1. film of V3B4(001) [Immm] on GaSe(0001) [P-6m2]: ML-r2SCAN+rVV10 (remark: this method failed a lab check) work of separation (WoS) 1.40 J/m2
2. P-3m1 MgBr2(0001) on P-3m1 La2O3(0001): ML-r2SCAN+rVV10 (remark: this method failed a lab check) work of separation (WoS) 0.26 J/m2
3. film of ZrSi(010) [Cmcm] on ZnCr2O4(100) [Fd-3m]: ML-r2SCAN+rVV10 (remark: this method failed a lab check) work of separation (WoS) 2.55 J/m2
4. Pmc21 AlInN2(010) [wurtzite (10-10)] on F-43m GaAs(110): ML-r2SCAN+rVV10 (remark: this method failed a lab check) work of separation (WoS) 1.43 J/m2
5. film of ThSe(100) [Fm-3m] on ZrB12(100) [Fm-3m]: ML-r2SCAN+rVV10 (remark: this method failed a lab check) work of separation (WoS) 2.57 J/m2
6. film of InAs(111)A [F-43m] on Rb2HgO2(001) [I4/mmm], coincidence cell 2: ML-r2SCAN+rVV10 (remark: this method failed a lab check) work of separation (WoS) 0.48 J/m2
7. film of ZnGeAs2(110) [I-42d] on LiAlGe(110) [F-43m]: ML-r2SCAN+rVV10 (remark: this method failed a lab check) work of separation (WoS) 1.56 J/m2
8. Fm-3m PtSn2(111) on P63/mmc MoTe2(0001): ML-r2SCAN+rVV10 (remark: this method failed a lab check) work of separation (WoS) 0.39 J/m2
9. film of Ba4As2O(001) [I4/mmm] on W(100) [Im-3m]: ML-r2SCAN+rVV10 (remark: this method failed a lab check) work of separation (WoS) 1.79 J/m2
10. film of Ir(111) [Fm-3m] on WSi2(110) [I4/mmm]: ML-r2SCAN+rVV10 (remark: this method failed a lab check) work of separation (WoS) 5.59 J/m2
11. film of Rh(100) [Fm-3m] on ScAlN2(110) [Pmc21] [wurtzite (10-10)]: ML-r2SCAN+rVV10 (remark: this method failed a lab check) work of separation (WoS) 2.86 J/m2
12. film of BN(0001) [P63/mmc] on TiAl3(101) [I4/mmm]: ML-r2SCAN+rVV10 (remark: this method failed a lab check) work of separation (WoS) 0.37 J/m2